Machine-learning estimates, not calculations

Formula	Functional	Remark	Work of separation [J/m^2]
interface between Zr (0001) and rhombohedral MoB2-type MoB2 (10−14)	ML-r2SCAN+rVV10	this method has passed no lab check, and failed one on pairs that react	4.7
P4/nmm ZrSiSe(001) on Pm-3m MgPd(110)	ML-r2SCAN+rVV10	-	0.99
TaS2 (0001)/ScAl3 (111) interface	ML-r2SCAN+rVV10	-	1.8
Pnma Nb2C(011) on Pnnm FeAs2(001)	ML-r2SCAN+rVV10	this method failed a lab check: work of separation	3.49
HfN (100)/PdTe (10-11) interface	ML-r2SCAN+rVV10	-	1.86
MgO (100)/Co3O4 (110) interface	ML-r2SCAN+rVV10	-	1.22
LaB6 (111)/hexagonal Si3N4 (10-10) interface	ML-r2SCAN+rVV10	this method failed a lab check: work of separation	1.89
Ni2Si (001)/Nb3Si (110) interface	ML-r2SCAN+rVV10	-	4.72
YTaO4 (001)/NaH (100) interface	ML-r2SCAN+rVV10	-	0.71
ScNi2 (100)/hexagonal NbN (10-10) interface	ML-r2SCAN+rVV10	-	3.19
Dy (0001)/Co2Si (001) interface	ML-r2SCAN+rVV10	-	3.74
KCl (110)/Cu2SiS3 (010) interface	ML-r2SCAN+rVV10	-	0.28
BaBr2 (001)/Ta2O5 (100) interface	ML-r2SCAN+rVV10	-	0.56
interface between Ir (001) and Ca-terminated orthorhombic perovskite-type CaTiO3 (010)	ML-r2SCAN+rVV10	this method failed a lab check: a work of adhesion's change between two substrates	1.82
MnPt (101)/Cd (10-10) interface	ML-r2SCAN+rVV10	-	2.02
PdGe (101)/BeO (10-10) interface	ML-r2SCAN+rVV10	this method failed a lab check: work of separation	0.75